Estimates, from a fitted model

# ML-estimated bulk modulus [GPa]
AgBTi3O8 = 151
V4H4NClO6 = 85
Tl1.9Cd0.1Mn2O7 = 204
phosphorus monoxide (P6_3/mmc, No. 194) = 11.6
Ca0.09SnPb0.91O3 = 140
KYbP2H4O9 (P21/c) = 47.4
B5Ru4 = 316
gadolinium diboride = 148
Eu0.04Mg2.96Bi0.5Sb1.5 = 41.3
Mg0.78Zn0.22SiN2 = 186
Y2Ge4CN6 = 113
SrGdO3 = 105
FeTiSb = 114
Fe2MnS4 = 61
NaSrMg2F7 = 71
SnPtBa = 69